Estimated by a model fitted to DFT

formula & functional & remark & work of separation [J m-2] \\
\hline
R-3c Ni3C(01-12) on P21/c Pt5Se4(001) & surrogate r2SCAN+rVV10 & - & 2.6 \\
Al(111)–PbF₂(111) interface & surrogate r2SCAN+rVV10 & this method failed a lab check: a work of adhesion's change between two substrates & 0.9 \\
P63/mmc Ho(0001) on Im-3m Li(111) & surrogate r2SCAN+rVV10 & - & 1.5 \\
Co₂FeAl(111) [Fm3̄m] with a Ta₂Se(001) [P4/nmm] overlayer & surrogate r2SCAN+rVV10 & - & 1.8 \\
Pt₃Sn(111)–W₂B(101) interface & surrogate r2SCAN+rVV10 & this method has passed no lab check, and failed one on pairs that react & 4.2 \\
Mn₂Au(001) [I4/mmm] with a V₃Sb(100) [Pm3̄n] overlayer & surrogate r2SCAN+rVV10 & - & 4.2 \\
NaBr(110) [Fm3̄m] with a Pt(100) [Fm3̄m] overlayer & surrogate r2SCAN+rVV10 & this method failed a lab check: work of separation & 0.8 \\
CaMg₂N₂(101̄1) [P3̄m1] with a HfO₂(101̄) [P2₁/c] overlayer & surrogate r2SCAN+rVV10 & - & 1.7 \\
C(100) [Fd3̄m] with a Cu₂WS₄(001) [I4̄2m] overlayer & surrogate r2SCAN+rVV10 & - & 2.3 \\
Ti(0001) [P6₃/mmc] with a Nb₅Te₄(110) [I4/m] overlayer & surrogate r2SCAN+rVV10 & - & 2.4 \\
Pt(001)–rutile-structured GeO₂(110) interface & surrogate r2SCAN+rVV10 & this method failed a lab check: a work of adhesion's change between two substrates & 1.1 \\
AuZn(111) [Pm3̄m] with a FePt(100) [P4/mmm] overlayer & surrogate r2SCAN+rVV10 & - & 3.4 \\
Fd-3m Ca2Ta2O7(110) on Pm-3m BaSnO3(110) & surrogate r2SCAN+rVV10 & - & 1.2 \\
WS₂(0001) [P6₃/mmc] with a MoB(001) [I4₁/amd] overlayer & surrogate r2SCAN+rVV10 & this method failed a lab check: work of separation & 0.6 \\
HfS₂(0001) [P3̄m1] with a Cu₂GeS₃(010) [Cc] overlayer & surrogate r2SCAN+rVV10 & - & 0.2 \\
NiSb(101̄0) [P6₃/mmc] with an YIr₂(100) [Fd3̄m] overlayer & surrogate r2SCAN+rVV10 & - & 2.9 \\